Estimates from a network trained on simulations for real and hypothetical materials (not first-principles results)

With ML-HSE06 + SOC, we obtain for the interface of AlxGa1−xAs (x = 0.625) with InxGa1−xP (x = 0.5) (substrate: GaAs(001)) (remark: this method failed a lab check) a valence band offset (Al0.625Ga0.375As relative to In0.5Ga0.5P) of 0.1 eV.

Calculations on the interface of BaTiO3 with LaScO3 (substrate: Sr0.5Pb0.5ZrO3(001)) with an ML model of a dielectric-dependent hybrid + SOC (remark: this method failed a lab check) yield a conduction band offset (LaScO3 relative to BaTiO3) of 2.7 eV.

With ML-DFT-r2SCAN, we obtain for Ag15Ca(AsO4)(SO4)3Te4 (R3) a predicted band gap of 0.9 eV.

Calculations on the interface of LaAlxSc1−xO3 (x = 0.75) with LaAlO3 (substrate: KTa0.5Sb0.5O3(001)) with an ML model of a dielectric-dependent hybrid + SOC (remark: this method failed a lab check) yield a conduction band offset (LaAlO3 relative to LaAl0.75Sc0.25O3) of -0.6 eV.

Calculations on Cu2ZnO2(114) (I4/mmm, no. 139) (from the bulk band edges) with ML-DFT-r2SCAN yield an ionization potential (IP) of 4.8 eV.

Calculations on GdF3 (P63/m) with ML-DFT-r2SCAN (remark: without LO-TO splitting) yield an ω_max(Γ) of 452 cm^-1.

With ML-DFT-r2SCAN, we obtain for Ag8Cr3O12I2 (P63/m, no. 176) a high-frequency dielectric constant of 5.7.

Calculations on Sc3SbSe2 (C2/c) with ML-DFT-r2SCAN yield an enthalpy of formation of -1.6 eV per atom.

With ML-r2SCAN on a learned potential's paths, we obtain for Ir_i migration in LaIr2Zn2Si (P4/mmm, no. 123) (path: the easiest) a barrier height for migration of 1.1 eV.

With ML-DFT-r2SCAN, we obtain for LiSi2(101) (I41/amd, no. 141) a surface formation energy of 0.6 J/m^2.

With ML-r2SCAN+rVV10, we obtain for LiTlBiCl5 (F-43m, no. 216) a shear modulus G of 6 GPa.

Calculations on SrSiTeO6 (P-31c, no. 163) with ML-DFT-r2SCAN yield an isotropic average of the lattice thermal conductivity tensor at 300 K without isotopic disorder (phonon Boltzmann equation, r2SCAN meta-GGA) of 11 W/m·K.

Calculations on a sodium interstitial in Mg2Al2Se5 (P-3m1, no. 164) (in the growth regime where the defect forms most readily) with ML-r2SCAN+rVV10 with HSE06 band edges (remark: further charges may be stable) yield an energy of defect formation with the Fermi level at the gap centre of 0.2 eV.

Calculations on Ag8CdAl6TcF32(221) (P-1, no. 2) with ML-DFT-r2SCAN yield an ionization potential (IP) of 6.3 eV.

With ML-DFT-HSE06, we obtain for Tb5Ga2Bi2 (Cmce, no. 64) (remark: 4f levels left out) a predicted band gap of 0.0 eV.

With ML-r2SCAN+U+rVV10, we obtain for Ca2ZrCr2Sb2O12 (C2/c, no. 15) a predicted band gap of 2.7 eV.

Calculations on a neutral Ga vacancy in Ho2Ir3Ga9 (Cmcm) (Ga-rich) with ML-DFT-r2SCAN yield a ΔE_f of 1.7 eV.

With ML-DFT-r2SCAN, we obtain for PtPdSn4 (P4/mmm, no. 123) a plasma frequency of 5.9 eV.

With ML-r2SCAN+rVV10, we obtain for the (010) surface of Y2PtCu (Pmc21) a surface formation energy of 1.3 J/m^2.

With ML-DFT-r2SCAN, we obtain for MnSnVSe3 (Cmcm) a bulk modulus B of 43 GPa.

Calculations on Mn3Rh20B6 (Fm-3m) with ML-r2SCAN, quasi-harmonic to first order yield a r²SCAN orientation-averaged coefficient of linear thermal expansion at 300 K of 10 ppm/K.

With ML-DFT-HSE06, we obtain for CaGeHfO5 (C2/c) a high-frequency dielectric constant of 3.3.

With ML-r2SCAN+rVV10, we obtain for MgAl2Ge2(10-11) (P-3m1, no. 164) an E_vac − E_F of 3.8 eV.

With ML-DFT (LDA), we obtain for a neutral vacancy on the palladium sublattice in LiPd7 (Fm-3m, no. 225) (in the palladium-rich limit) a ΔE_f of 1.2 eV.

Calculations on CaP4(010) (P21/c, no. 14) with ML-r2SCAN+rVV10 yield an ionization potential (IP) of 4.0 eV.

With ML-DFT-HSE06, we obtain for Bi2Al2Se5 (P-3m1, no. 164) a predicted band gap of 0.1 eV.

Calculations on ScTiPdPt(110) (F-43m, no. 216) with ML-RPBE yield an adsorption energy of CO calculated with the RPBE functional of -1.6 eV.

Calculations on the interface of AgNbO3 with KNbO3 (substrate: Ba0.5Pb0.5Sn0.5Ti0.5O3(001)) with an ML model of a dielectric-dependent hybrid + SOC (remark: this method failed a lab check) yield a valence band offset (AgNbO3 relative to KNbO3) of 0.5 eV.

Calculations on the Cu host with Tl solute at T = 850 K with ML-DFT-r2SCAN yield a grain boundary segregation free energy of -0.7 eV.

With ML-r2SCAN+rVV10 with HSE06 band edges, we obtain for Na(110) on CaO(001) (rock salt structure) a Φ_Bn of 1.9 eV.

Calculations on FrHF2 (I4/mcm, no. 140) with ML-DFT-HSE06 yield a high-frequency dielectric constant of 2.1.

Calculations on VCoRuPt (Pmmm, no. 47) with ML-DFT-r2SCAN yield a shear modulus G of 137 GPa.